Estimated by a model fitted to DFT

## vacancy-ordered double perovskite cesium zirconium chloride (111) covered by monoclinic tantalum triselenide (10$\bar{1}$)
ML-estimated r²SCAN+rVV10 results
remark: this method failed a lab check: work of separation
work of separation (WoS): 0.2 J/m2

## perovskite lanthanum lutetium oxide (100) covered by tetragonal cadmium tin arsenide (110)
ML-estimated r²SCAN+rVV10 results
work of separation (WoS): 1.2 J/m2